Estimated by a model fitted to DFT

At the ML-estimated r²SCAN+rVV10 level, InP (100) [F-43m] with a LaN (100) [Fm-3m] overlayer shows an interfacial work of separation of 1.23 J/m2.
At the ML-estimated r²SCAN+rVV10 level, Fm-3m Na2S(111) on Amm2 BaTiO3(010) shows an interfacial work of separation of 0.45 J/m2.
According to ML-estimated r²SCAN+rVV10, MgTa2O6 (100) [P42/mnm] with a NbN (10-10) [P-6m2] overlayer (remark: this method failed a lab check: work of separation) has an interfacial work of separation of 0.59 J/m2.
At the ML-estimated r²SCAN+rVV10 level, MgSc2S4 (100) [Fd-3m] with a ZrO2 (100) [Pca21] overlayer shows an interfacial work of separation of 1.53 J/m2.
At the ML-estimated r²SCAN+rVV10 level, Ag (100) [Fm-3m] with an Y2BiO2 (101) [I4/mmm] overlayer shows an interfacial work of separation of 1.05 J/m2.
At the ML-estimated r²SCAN+rVV10 level, P-3m1 MgBr2(0001) on Pnma SrZnO2(001) shows an interfacial work of separation of 0.37 J/m2.
At the ML-estimated r²SCAN+rVV10 level, CuSe2 (101) [Pnnm] with a Mo2GaC (10-10) [P63/mmc] overlayer shows an interfacial work of separation of 1.29 J/m2.
According to ML-estimated r²SCAN+rVV10, P42/mnm TaO2(110) on R-3c AlF3(10-14) (remark: this method failed a lab check: work of separation) has an interfacial work of separation of 1.2 J/m2.
According to ML-estimated r²SCAN+rVV10, Fm-3m Pt(110) on Fm-3m Ag(110) has an interfacial work of separation of 3.81 J/m2.
According to ML-estimated r²SCAN+rVV10, F-43m NiMnSb(100) on R-3m Ti8C5(01-12) has an interfacial work of separation of 3.33 J/m2.
At the ML-estimated r²SCAN+rVV10 level, Si2N2O (010) [Cmc21] with a Mo (110) [Im-3m] overlayer (remark: this method failed a lab check: work of separation) shows an interfacial work of separation of 2.69 J/m2.
According to ML-estimated r²SCAN+rVV10, V (110) [Im-3m] with a Ta2Ni (110) [I4/mcm] overlayer has an interfacial work of separation of 5.18 J/m2.